Estimated by a model fitted to DFT

{"compound": "Pnma MoGe2(001) on P-3m1 CaCd2Sb2(0001)", "method": "ML-r2SCAN+rVV10", "remark": "this method failed a lab check: work of separation", "work of separation [J/m²]": 1.56}
{"compound": "trigonal PtSe2(0001) on top of tetragonal Nb21S8(100)", "method": "ML-r2SCAN+rVV10", "work of separation [J/m²]": 1.74}
{"compound": "tetragonal Nb3B2(100) on top of cubic Si(110)", "method": "ML-r2SCAN+rVV10", "remark": "this method failed a lab check: work of separation", "work of separation [J/m²]": 3.87}
{"compound": "tetragonal TiAl(001) on top of cubic MnO(100)", "method": "ML-r2SCAN+rVV10", "remark": "this method failed a lab check: work of separation", "work of separation [J/m²]": 2.93}
{"compound": "bcc Nb(100) on top of hexagonal Y5Ge3(10-10)", "method": "ML-r2SCAN+rVV10", "work of separation [J/m²]": 2.93}
{"compound": "P4/mmm FePt(101) on P21/m NbSe3(10-1)", "method": "ML-r2SCAN+rVV10", "work of separation [J/m²]": 1}
{"compound": "cubic BeS(110) on top of orthorhombic LaYO3(001)", "method": "ML-r2SCAN+rVV10", "work of separation [J/m²]": 1.69}
{"compound": "P21/m HfTe3(001) on P63/mmc Co(0001)", "method": "ML-r2SCAN+rVV10", "work of separation [J/m²]": 1.35}
{"compound": "orthorhombic VB(001) on top of cubic AgCl(100)", "method": "ML-r2SCAN+rVV10", "remark": "this method failed a lab check: work of separation", "work of separation [J/m²]": 1.9}
{"compound": "cubic SrTl(110) on top of tetragonal K2MgH4(001)", "method": "ML-r2SCAN+rVV10", "remark": "this method failed a lab check: work of separation", "work of separation [J/m²]": 0.37}
{"compound": "monoclinic TaTe2(20-1) on top of B2 TiRe(100)", "method": "ML-r2SCAN+rVV10", "work of separation [J/m²]": 1.98}
{"compound": "P63/mmc V2GaC(0001) on F-43m AlAs(110)", "method": "ML-r2SCAN+rVV10", "remark": "this method failed a lab check: work of separation", "work of separation [J/m²]": 2.89}
{"compound": "tetragonal CoSn2(101) on top of cubic LuMg(110)", "method": "ML-r2SCAN+rVV10", "work of separation [J/m²]": 2.32}
{"compound": "Pm-3m NiAl(110) on Pnma SrCaSi(001)", "method": "ML-r2SCAN+rVV10", "remark": "this method failed a lab check: work of separation", "work of separation [J/m²]": 1.58}
{"compound": "hexagonal La(0001) on top of hexagonal Zr5Ge3(10-10)", "method": "ML-r2SCAN+rVV10", "work of separation [J/m²]": 2.61}
{"compound": "Pnma SnS(100) on Fm-3m Na2O(111)", "method": "ML-r2SCAN+rVV10", "work of separation [J/m²]": 0.3}
{"compound": "monoclinic ZrTe3(001) on top of orthorhombic BaZnOS(110)", "method": "ML-r2SCAN+rVV10", "remark": "this method failed a lab check: work of separation", "work of separation [J/m²]": 0.51}
{"compound": "hexagonal MgB2(0001) on top of orthorhombic OsP2(010)", "method": "ML-r2SCAN+rVV10", "remark": "this method failed a lab check: work of separation", "work of separation [J/m²]": 3.49}
{"compound": "Ga(010) on top of Ti-terminated PbTiO3(100)", "method": "ML-r2SCAN+rVV10", "remark": "this method failed a lab check: a work of adhesion's change between two substrates", "work of separation [J/m²]": 0.85}
{"compound": "trigonal Ni2In3(0001) on top of rhombohedral PdCoO2(0001)", "method": "ML-r2SCAN+rVV10", "work of separation [J/m²]": 3.6}
{"compound": "Cmc21 Si2N2O(100) on R-3 MgTiO3(01-12)", "method": "ML-r2SCAN+rVV10", "work of separation [J/m²]": 3.19}
{"compound": "zinc-blende AlSb(110) on top of rhombohedral Ba3Nb2O8(0001)", "method": "ML-r2SCAN+rVV10", "work of separation [J/m²]": 0.44}
{"compound": "hexagonal Y5Ge3(10-10) on top of hexagonal NaO(10-10)", "method": "ML-r2SCAN+rVV10", "remark": "this method failed a lab check: work of separation", "work of separation [J/m²]": 4.82}
{"compound": "monoclinic CuAl(10-1) on top of hexagonal Cd(0001)", "method": "ML-r2SCAN+rVV10", "work of separation [J/m²]": 1.57}
{"compound": "L10 NbIr(101) on top of cubic PbSe(110)", "method": "ML-r2SCAN+rVV10", "remark": "this method failed a lab check: work of separation", "work of separation [J/m²]": 1.79}
{"compound": "hexagonal NiAs(10-11) on top of tetragonal CuGaS2(101)", "method": "ML-r2SCAN+rVV10", "remark": "this method failed a lab check: work of separation", "work of separation [J/m²]": 1.26}
{"compound": "F-43m SiC(111)A on P63/mmc Zr2N2S(0001)", "method": "ML-r2SCAN+rVV10", "work of separation [J/m²]": 4.1}
{"compound": "Pm-3m Ni3Si(110) on P63/mmc Hf2S(0001)", "method": "ML-r2SCAN+rVV10", "work of separation [J/m²]": 5.12}
{"compound": "cubic YB12(110) on top of rhombohedral InF3(10-14)", "method": "ML-r2SCAN+rVV10", "remark": "this method failed a lab check: work of separation", "work of separation [J/m²]": 2.63}
{"compound": "Pt(111) on top of SnO(001)", "method": "ML-r2SCAN+rVV10", "remark": "this method failed a lab check: a work of adhesion's change between two substrates", "work of separation [J/m²]": 2.3}
{"compound": "P-3m1 HfS2(0001) on P4/mmm Ca3BN3(110)", "method": "ML-r2SCAN+rVV10", "work of separation [J/m²]": 0.63}
{"compound": "P4/nmm InBi(001) on Fd-3m C(110)", "method": "ML-r2SCAN+rVV10", "remark": "this method failed a lab check: work of separation", "work of separation [J/m²]": 1.52}